Machine-learning estimates, not calculations

Calculations on Na on Hf's site next to Sc on Hf's site in HfO2 (Pca21) with estimated HSE06 yield a binding energy (positive if they attract) (between neutral defects) of 0.85 eV.
With ML-HSE06, we obtain for the Cl_C-Te_C pair in 4H-SiC a pair binding energy for a Fermi level at mid-gap of -1.29 eV.